Q: What does ML-HSE06 + SOC give for the Al₀.₅₆₂₅Ga₀.₄₃₇₅As₀.₁₈₇₅Sb₀.₈₁₂₅/InₓGa₁₋ₓP (x = 0.8125) heterojunction, coherently strained to (110)-oriented InAs (remark: this method failed a lab check)?
A: The electron barrier from Al₀.₅₆₂₅Ga₀.₄₃₇₅As₀.₁₈₇₅Sb₀.₈₁₂₅ into In₀.₈₁₂₅Ga₀.₁₈₇₅P is -1.01 eV.

Task: estimate the ML-HSE06 + SOC result for the In₀.₃₁₂₅Al₀.₆₈₇₅As₀.₅₆₂₅P₀.₄₃₇₅/InₓAl₁₋ₓP (x = 0.1875) heterojunction, coherently strained to (001)-oriented GaAs₀.₃₇₅Sb₀.₆₂₅ (remark: this method failed a lab check).
Answer: electron barrier from In₀.₃₁₂₅Al₀.₆₈₇₅As₀.₅₆₂₅P₀.₄₃₇₅ into In₀.₁₈₇₅Al₀.₈₁₂₅P -0.23 eV

Task: estimate the ML-HSE06 + SOC result for the GaAs₁₋ₓSbₓ (x = 0.375)/InₓGa₁₋ₓAs (x = 0.75) heterojunction, coherently strained to (110)-oriented InP (remark: this method failed a lab check).
Answer: electron barrier from GaAs₀.₆₂₅Sb₀.₃₇₅ into In₀.₇₅Ga₀.₂₅As -0.37 eV

Q: What does ML-HSE06 + SOC give for the In₀.₆₈₇₅Al₀.₃₁₂₅As₀.₀₆₂₅Sb₀.₉₃₇₅/InP heterojunction, coherently strained to (001)-oriented In₀.₅₆₂₅Al₀.₄₃₇₅As₀.₃₁₂₅Sb₀.₆₈₇₅ (remark: this method failed a lab check)?
A: The electron barrier from In₀.₆₈₇₅Al₀.₃₁₂₅As₀.₀₆₂₅Sb₀.₉₃₇₅ into InP is -0.60 eV.

Q: What does ML-HSE06 + SOC give for the InₓGa₁₋ₓAs (x = 0.9375)/Al₀.₆₈₇₅Ga₀.₃₁₂₅As₀.₅₆₂₅Sb₀.₄₃₇₅ heterojunction, coherently strained to (001)-oriented GaSb (remark: this method failed a lab check)?
A: The electron barrier from In₀.₉₃₇₅Ga₀.₀₆₂₅As into Al₀.₆₈₇₅Ga₀.₃₁₂₅As₀.₅₆₂₅Sb₀.₄₃₇₅ is 1.07 eV.

Q: What does ML-HSE06 + SOC give for the In₀.₀₆₂₅Al₀.₈₇₅Ga₀.₀₆₂₅N/AlₓGa₁₋ₓN (x = 0.1875) heterojunction, coherently strained to (0001)-oriented Al₀.₁₈₇₅Ga₀.₈₁₂₅N (remark: this method failed a lab check)?
A: The electron barrier from In₀.₀₆₂₅Al₀.₈₇₅Ga₀.₀₆₂₅N into Al₀.₁₈₇₅Ga₀.₈₁₂₅N is -0.68 eV.

Q: What does ML-HSE06 + SOC give for the Si₁₋ₓGeₓ (x = 0.53125)/Ge₁₋ₓSnₓ (x = 0.09375) heterojunction, coherently strained to (001)-oriented GaAs (remark: this method failed a lab check)?
A: The electron barrier from Si₀.₄₆₈₇₅Ge₀.₅₃₁₂₅ into Ge₀.₉₀₆₂₅Sn₀.₀₉₃₇₅ is 0.17 eV.

Q: What does ML-HSE06 + SOC give for In0.5625Al0.0625Ga0.375As/In0.5Ga0.5As0.125P0.875 on GaAs(001) (remark: this method failed a lab check)?
A: The electron barrier from In₀.₅₆₂₅Al₀.₀₆₂₅Ga₀.₃₇₅As into In₀.₅Ga₀.₅As₀.₁₂₅P₀.₈₇₅ is 0.47 eV.

Q: What does ML-HSE06 + SOC give for the In₀.₂₅Ga₀.₇₅As₀.₃₁₂₅Sb₀.₆₈₇₅/In₀.₆₈₇₅Ga₀.₃₁₂₅As₀.₆₈₇₅P₀.₃₁₂₅ heterojunction, coherently strained to (001)-oriented GaSb (remark: this method failed a lab check)?
A: The electron barrier from In₀.₂₅Ga₀.₇₅As₀.₃₁₂₅Sb₀.₆₈₇₅ into In₀.₆₈₇₅Ga₀.₃₁₂₅As₀.₆₈₇₅P₀.₃₁₂₅ is -0.32 eV.

Q: What does ML-HSE06 + SOC give for the InₓAl₁₋ₓAs (x = 0.6875)/In₀.₄₃₇₅Ga₀.₅₆₂₅As₀.₃₁₂₅Sb₀.₆₈₇₅ heterojunction, coherently strained to (001)-oriented InP (remark: this method failed a lab check)?
A: The electron barrier from In₀.₆₈₇₅Al₀.₃₁₂₅As into In₀.₄₃₇₅Ga₀.₅₆₂₅As₀.₃₁₂₅Sb₀.₆₈₇₅ is 0.18 eV.

Q: What does ML-HSE06 + SOC give for the ZnₓCd₁₋ₓSe (x = 0.1875)/GaAs heterojunction, coherently strained to (110)-oriented Zn₀.₄₃₇₅Mg₀.₅₆₂₅S₀.₆₈₇₅Te₀.₃₁₂₅ (remark: this method failed a lab check)?
A: The electron barrier from Zn₀.₁₈₇₅Cd₀.₈₁₂₅Se into GaAs is 0.23 eV.

Task: estimate the ML-HSE06 + SOC result for the ZnₓCd₁₋ₓSe (x = 0.6875)/In₀.₁₈₇₅Al₀.₂₅Ga₀.₅₆₂₅Sb heterojunction, coherently strained to (001)-oriented Zn₀.₅Mg₀.₅Se (remark: this method failed a lab check).
Answer: electron barrier from Zn₀.₆₈₇₅Cd₀.₃₁₂₅Se into In₀.₁₈₇₅Al₀.₂₅Ga₀.₅₆₂₅Sb 0.45 eV

Q: What does ML-HSE06 + SOC give for In0.1875Al0.8125Sb/In0.5Al0.5Sb on In0.25Al0.75Sb(001) (remark: this method failed a lab check)?
A: The electron barrier from In₀.₁₈₇₅Al₀.₈₁₂₅Sb into In₀.₅Al₀.₅Sb is -0.20 eV.

Task: estimate the ML-HSE06 + SOC result for the InₓGa₁₋ₓAs (x = 0.5)/In₀.₁₈₇₅Al₀.₁₈₇₅Ga₀.₆₂₅As₀.₄₃₇₅P₀.₅₆₂₅ heterojunction, coherently strained to (001)-oriented GaAs (remark: this method failed a lab check).
Answer: electron barrier from In₀.₅Ga₀.₅As into In₀.₁₈₇₅Al₀.₁₈₇₅Ga₀.₆₂₅As₀.₄₃₇₅P₀.₅₆₂₅ 0.65 eV

Q: What does ML-HSE06 + SOC give for the AlₓGa₁₋ₓAs (x = 0.8125)/In₀.₀₆₂₅Al₀.₉₃₇₅As₀.₁₂₅P₀.₈₇₅ heterojunction, coherently strained to (001)-oriented GaAs₀.₈₇₅P₀.₁₂₅ (remark: this method failed a lab check)?
A: The electron barrier from Al₀.₈₁₂₅Ga₀.₁₈₇₅As into In₀.₀₆₂₅Al₀.₉₃₇₅As₀.₁₂₅P₀.₈₇₅ is -0.40 eV.

Task: estimate the ML-HSE06 + SOC result for the In₀.₈₁₂₅Ga₀.₁₈₇₅As₀.₃₇₅P₀.₆₂₅/InₓAl₁₋ₓP (x = 0.25) heterojunction, coherently strained to (110)-oriented InP (remark: this method failed a lab check).
Answer: electron barrier from In₀.₈₁₂₅Ga₀.₁₈₇₅As₀.₃₇₅P₀.₆₂₅ into In₀.₂₅Al₀.₇₅P 0.32 eV

Q: What does ML-HSE06 + SOC give for the MgS₀.₅Se₀.₄₃₇₅Te₀.₀₆₂₅/In₀.₄₃₇₅Al₀.₃₁₂₅Ga₀.₂₅P heterojunction, coherently strained to (001)-oriented InP (remark: this method failed a lab check)?
A: The electron barrier from MgS₀.₅Se₀.₄₃₇₅Te₀.₀₆₂₅ into In₀.₄₃₇₅Al₀.₃₁₂₅Ga₀.₂₅P is -0.42 eV.

Task: estimate the ML-HSE06 + SOC result for the In₀.₇₅Ga₀.₂₅As₀.₃₇₅P₀.₆₂₅/ZnSe heterojunction, coherently strained to (001)-oriented InAs (remark: this method failed a lab check).
Answer: electron barrier from In₀.₇₅Ga₀.₂₅As₀.₃₇₅P₀.₆₂₅ into ZnSe 0.41 eV

Q: What does ML-HSE06 + SOC give for the MgS₁₋ₓSeₓ (x = 0.4375)/Zn₀.₈₁₂₅Cd₀.₁₈₇₅S₀.₁₈₇₅Se₀.₈₁₂₅ heterojunction, coherently strained to (001)-oriented GaAs (remark: this method failed a lab check)?
A: The electron barrier from MgS₀.₅₆₂₅Se₀.₄₃₇₅ into Zn₀.₈₁₂₅Cd₀.₁₈₇₅S₀.₁₈₇₅Se₀.₈₁₂₅ is -0.66 eV.

Q: What does ML-HSE06 + SOC give for the In₀.₉₃₇₅Ga₀.₀₆₂₅P₀.₅₆₂₅Sb₀.₄₃₇₅/InₓAl₁₋ₓAs (x = 0.0625) heterojunction, coherently strained to (001)-oriented GaSb (remark: this method failed a lab check)?
A: The electron barrier from In₀.₉₃₇₅Ga₀.₀₆₂₅P₀.₅₆₂₅Sb₀.₄₃₇₅ into In₀.₀₆₂₅Al₀.₉₃₇₅As is 0.36 eV.

Q: What does ML-HSE06 + SOC give for AlSb/In0.75Ga0.25Sb on In0.4375Ga0.5625Sb(001) (remark: this method failed a lab check)?
A: The electron barrier from AlSb into In₀.₇₅Ga₀.₂₅Sb is -0.73 eV.

Task: estimate the ML-HSE06 + SOC result for the In₀.₁₂₅Al₀.₄₃₇₅Ga₀.₄₃₇₅As/Si₁₋ₓGeₓ (x = 0.125) heterojunction, coherently strained to (001)-oriented Ge (remark: this method failed a lab check).
Answer: electron barrier from In₀.₁₂₅Al₀.₄₃₇₅Ga₀.₄₃₇₅As into Si₀.₈₇₅Ge₀.₁₂₅ -0.81 eV

Q: What does ML-HSE06 + SOC give for the In₀.₁₈₇₅Al₀.₁₂₅Ga₀.₆₈₇₅As/Al₀.₇₅Ga₀.₂₅As₀.₆₂₅P₀.₃₇₅ heterojunction, coherently strained to (110)-oriented GaAs (remark: this method failed a lab check)?
A: The electron barrier from In₀.₁₈₇₅Al₀.₁₂₅Ga₀.₆₈₇₅As into Al₀.₇₅Ga₀.₂₅As₀.₆₂₅P₀.₃₇₅ is 0.15 eV.

Task: estimate the ML-HSE06 + SOC result for the AlAs/Zn₀.₁₂₅Cd₀.₁₈₇₅Mg₀.₆₈₇₅Se heterojunction, coherently strained to (001)-oriented InP (remark: this method failed a lab check).
Answer: electron barrier from AlAs into Zn₀.₁₂₅Cd₀.₁₈₇₅Mg₀.₆₈₇₅Se -0.09 eV

Q: What does ML-HSE06 + SOC give for the MgS₁₋ₓTeₓ (x = 0.125)/Hg₀.₁₂₅Zn₀.₆₂₅Mg₀.₂₅Se heterojunction, coherently strained to (001)-oriented GaAs (remark: this method failed a lab check)?
A: The electron barrier from MgS₀.₈₇₅Te₀.₁₂₅ into Hg₀.₁₂₅Zn₀.₆₂₅Mg₀.₂₅Se is -0.82 eV.

Task: estimate the ML-HSE06 + SOC result for In0.9375Al0.0625As0.75P0.25/In0.8125Ga0.1875As0.625Sb0.375 on GaSb(001) (remark: this method failed a lab check).
Answer: electron barrier from In₀.₉₃₇₅Al₀.₀₆₂₅As₀.₇₅P₀.₂₅ into In₀.₈₁₂₅Ga₀.₁₈₇₅As₀.₆₂₅Sb₀.₃₇₅ -0.01 eV

Q: What does ML-HSE06 + SOC give for the AlₓGa₁₋ₓN (x = 0.25)/InₓAl₁₋ₓN (x = 0.25) heterojunction, coherently strained to (10−10)-oriented In₀.₁₈₇₅Al₀.₈₁₂₅N (remark: this method failed a lab check)?
A: The electron barrier from Al₀.₂₅Ga₀.₇₅N into In₀.₂₅Al₀.₇₅N is -0.23 eV.

Q: What does ML-HSE06 + SOC give for the AlₓGa₁₋ₓP (x = 0.625)/AlAs₁₋ₓPₓ (x = 0.125) heterojunction, coherently strained to (001)-oriented Al₀.₆₂₅Ga₀.₃₇₅As (remark: this method failed a lab check)?
A: The electron barrier from Al₀.₆₂₅Ga₀.₃₇₅P into AlAs₀.₈₇₅P₀.₁₂₅ is 0.21 eV.

Q: What does ML-HSE06 + SOC give for the In₀.₉₃₇₅Ga₀.₀₆₂₅As₀.₈₇₅Sb₀.₁₂₅/GaAs₁₋ₓSbₓ (x = 0.875) heterojunction, coherently strained to (001)-oriented GaSb (remark: this method failed a lab check)?
A: The electron barrier from In₀.₉₃₇₅Ga₀.₀₆₂₅As₀.₈₇₅Sb₀.₁₂₅ into GaAs₀.₁₂₅Sb₀.₈₇₅ is 0.70 eV.

Task: estimate the ML-HSE06 + SOC result for the InAs₁₋ₓPₓ (x = 0.6875)/AlₓGa₁₋ₓSb (x = 0.9375) heterojunction, coherently strained to (001)-oriented InP (remark: this method failed a lab check).
Answer: electron barrier from InAs₀.₃₁₂₅P₀.₆₈₇₅ into Al₀.₉₃₇₅Ga₀.₀₆₂₅Sb 0.72 eV

Task: estimate the ML-HSE06 + SOC result for the GaAs₁₋ₓPₓ (x = 0.3125)/CdSe₁₋ₓTeₓ (x = 0.1875) heterojunction, coherently strained to (001)-oriented ZnSe (remark: this method failed a lab check).
Answer: electron barrier from GaAs₀.₆₈₇₅P₀.₃₁₂₅ into CdSe₀.₈₁₂₅Te₀.₁₈₇₅ -0.66 eV

Q: What does ML-HSE06 + SOC give for the In₀.₁₈₇₅Ga₀.₈₁₂₅As₀.₄₃₇₅Sb₀.₅₆₂₅/InₓGa₁₋ₓSb (x = 0.1875) heterojunction, coherently strained to (001)-oriented In₀.₂₅Ga₀.₇₅Sb (remark: this method failed a lab check)?
A: The electron barrier from In₀.₁₈₇₅Ga₀.₈₁₂₅As₀.₄₃₇₅Sb₀.₅₆₂₅ into In₀.₁₈₇₅Ga₀.₈₁₂₅Sb is 0.36 eV.